Predictions of a model fitted to DFT (not first-principles results):

ML-r²SCAN predicts that Au3In2 (space group P4/mmm) has a hydrostatic bulk modulus of 98 GPa. ML-r²SCAN gives YSiGe3Mo4Pd8Rh3 (space group I4mm, No. 107) a hydrostatic bulk modulus of 194 GPa. ML-r2SCAN+U gives FeBa2F6 (space group P21/c, No. 14) a hydrostatic bulk modulus of 38 GPa. ML-r²SCAN gives AuAcO2 (space group Immm, No. 71) a hydrostatic bulk modulus of 72 GPa.